Estimates, from a fitted model

For each compound: ML-estimated band gap [eV]; ML-estimated bulk modulus [GPa]
Nd3GeS6Cl = 2.70 58
cubic CuIn2S3I [F-43m] = 1.68 39.2
Pb0.95Sr0.05Se = 0.30 51
Zn0.95Hg0.05S = 3.22 76
CsYSrSe3 = 3.07 34.5
monoclinic Ag5GaSe4 [P2_1/m] = 0.99 47.8
Sr0.2Pb0.8O = 2.59 33.0
Ca4Sb21Tl8Bi19S68 = 1.17 36.4
CdInP0.7As0.3S = 1.47 61
Ca2Hf0.95Cs0.05S4 = 2.43 57
SrTe0.5Se0.35S0.141O0.009 = 3.34 42.1
Ba3Mg4Si3Te13 = 1.81 25.9
CsSn0.93Ge0.07Br3 = 1.80 17.5
CsIn5O8 = 2.98 132
SrV2Se3I9Cl6 = 1.30 12.4
PrRbO2 = 4.42 75
Cs10Co3SnBr18 = 2.85 12.8
ZnIn4P4Se = 1.47 67
MgFeO(LaO3) = 2.46 150
K2Sn2Cl3I3 = 2.45 15.9
Mg2SbN3 = 2.76 116
NaCeSe3 = 1.58 35.2
BaBiSe2F = 0.88 40.6
In0.15Ga1.85Te3 = 1.11 31.6
Se0.95S0.05 = 1.91 14.7
Cs5Nd(PSe3)4 = 2.36 15.5
KTa2.9Nb0.1Se2O12 = 3.90 60
Cu1.93Li0.07SnS3 = 1.08 67
Sm4N3O4 = 1.88 148
Ga3AgO5 = 3.34 171
Zn3WO6 = 3.44 149
Bi3.95Ga0.05ClI3O4 = 1.77 39.8